# Learned estimates of DFT results for materials that may not exist

## ScHf3S (scandium hafnium sulfide) [#31], neutral S vacancy, S-rich
ML-r²SCAN results
defect formation enthalpy ΔHf: 4.49 eV